# Predictions of a model fitted to DFT for real and hypothetical materials (not simulated directly)

With ML-r2SCAN+rVV10, we obtain for I4/mmm OsAl2(110) on P41212 SiO2(001) (remark: this method failed a lab check) an ideal work of separation (W_sep) of 2.2 J/m².
With ML-r2SCAN+rVV10, we obtain for a cubic SrCl2 (111)/orthorhombic Ag2SeO4 (001) junction (remark: this method failed a lab check) an ideal work of separation (W_sep) of 0.5 J/m².
Calculations on a cubic CdS (110)/cubic InSb (110) junction with ML-r2SCAN+rVV10 (remark: this method failed a lab check) yield an ideal work of separation (W_sep) of 0.7 J/m².
Calculations on a cubic ScAl3 (111)/anti-ThCr2Si2-type La2BiO2 (101) junction with ML-r2SCAN+rVV10 (remark: this method failed a lab check) yield an ideal work of separation (W_sep) of 1.2 J/m².
Calculations on a cubic ScSb (100)/face-centered cubic Au (111) junction, fit 2 with ML-r2SCAN+rVV10 (remark: this method failed a lab check) yield an ideal work of separation (W_sep) of 1.6 J/m².
With ML-r2SCAN+rVV10, we obtain for a t-ZrO2 (100)/cubic ZrC (100) junction (remark: this method failed a lab check) an ideal work of separation (W_sep) of 1.8 J/m².
With ML-r2SCAN+rVV10, we obtain for an α-Ge3N4 (10-10)/tetragonal LaCuOSe (101) junction, fit 2 (remark: this method failed a lab check) an ideal work of separation (W_sep) of 1.6 J/m².
With ML-r2SCAN+rVV10, we obtain for a t-HfO2 (001)/cubic Ge (110) junction, fit 2 (remark: this method failed a lab check) an ideal work of separation (W_sep) of 0.8 J/m².
With ML-r2SCAN+rVV10, we obtain for P21/m HfTe3(001) on Pnma Sr3GeO(010) (remark: this method failed a lab check) an ideal work of separation (W_sep) of 1.0 J/m².
Calculations on a sulvanite-type Cu3TaTe4 (100)/cubic Si (111) junction, fit 3 with ML-r2SCAN+rVV10 (remark: this method failed a lab check) yield an ideal work of separation (W_sep) of 1.1 J/m².
With ML-r2SCAN+rVV10, we obtain for a MgCu2-type HfMo2 (100)/trigonal PtS2 (0001) junction (remark: this method failed a lab check) an ideal work of separation (W_sep) of 3.2 J/m².
With ML-r2SCAN+rVV10, we obtain for P63/mmc Ti3AlC2(0001) on Fm-3m MgO(100), fit 2 (remark: this method failed a lab check) an ideal work of separation (W_sep) of 1.0 J/m².